# A fitted model's guesses (not calculations)

## Au$_{2}$Bi$_{2}$LaO$_{4}$Te$_{2}$ in #139
ML-r2SCAN+rVV10 results
plasma frequency: 2.55 eV

## SnZr$_{6}$Si$_{2}$ in #28
ML-r²SCAN results
plasma frequency: 2.49 eV

## ReLi$_{2}$FrBr$_{8}$ in #2
ML-r2SCAN+rVV10 results
plasma frequency: 0.72 eV

## BiIn$_{2}$Pr$_{5}$ in #140
ML-r²SCAN results
plasma frequency: 1.84 eV

## Cu$_{4}$Pt$_{3}$Rh in #10
ML-r²SCAN results
plasma frequency: 5.59 eV

## MgSc$_{2}$Al$_{3}$Zn$_{5}$SiIr in #187
ML-r²SCAN results
plasma frequency: 3.87 eV

## Pt$_{2}$Mo$_{4}$Ba$_{7}$N$_{7}$ in #26
ML-r²SCAN results
plasma energy in r2SCAN: 1.64 eV

## Ga$_{3}$Pd$_{2}$La in #57
ML-r²SCAN results
plasma frequency: 3.50 eV

## CrNiB$_{6}$Ru$_{6}$ in #26
ML-r²SCAN results
plasma frequency: 2.53 eV

## Pt$_{4}$MgSr$_{2}$Sb$_{3}$ in #115
ML-r²SCAN results
plasma frequency: 4.16 eV

## Ru$_{3}$MnHf$_{4}$ in #47
ML-r²SCAN results
plasma frequency: 4.28 eV

## Al$_{11}$Ti$_{5}$ in #119
ML-r²SCAN results
plasma frequency: 2.77 eV